- orthorhombic BaAg2Sn3Se7S [Pnma, No. 62]: ML-r²SCAN+rVV10 conduction-band effective mass 0.271 m_0
- SrMg2Si2O7 [C2/c]: ML-DFT (r2SCAN) conduction-band effective mass 0.46 m_0
- CaY5ZrSc3Te15 [P1]: ML-r²SCAN+rVV10 incompressibility 33.2 GPa
- InAs/GaP0.625Sb0.375 on In0.25Ga0.75As(001): ML-HSE06 + SOC (remark: this method failed a lab check) CBO (GaP0.625Sb0.375 relative to InAs) 0.90 eV
- SrZn2O3 [Immm], interstitial Cs: an ML model of the study of a defect (r²SCAN, against HSE06's band edges) (remark: further charges may be stable) mid-gap defect formation energy in the most favourable chemical-potential limit 6.03 eV
- hexagonal intermetallic Er8CoGa3 [P6_3mc, No. 186]: ML-DFT (r2SCAN) modulus of elasticity in shear 37.3 GPa
- orthorhombic MgGe6Pt(221) surface [Cmmm, No. 65]: ML-DFT (r2SCAN) r2SCAN-calculated oxygen adsorption energy ΔE_O -0.81 eV
- triclinic Sc8Ti7N14 (scandium titanium nitride) [P-1, No. 2]: ML-DFT (r2SCAN) predicted bandgap 0.00 eV